# Predictions of a model fitted to DFT for known or invented materials (not simulated directly)

Task: estimate the ML-r2SCAN, quasi-harmonic to first order result for Sn2PtBaO6 in Cmmm.
Answer: α_V/3 at 300 K (r2SCAN) 6.3 ppm/°C

Task: estimate the ML-DFT-r2SCAN result for Ru5Ga3InTa in R-3m.
Answer: average linear thermal expansion coefficient at 300 K 8.5 ppm/°C

Task: estimate the ML-r2SCAN, quasi-harmonic to first order result for Pt2Fe3 in R-3m.
Answer: α_V/3 at 300 K (r2SCAN) 11.3 ppm/°C

Task: estimate the ML-r2SCAN, quasi-harmonic to first order result for SbP3N6 in P-43m.
Answer: α_V/3 at 300 K (r2SCAN) 3.0 ppm/°C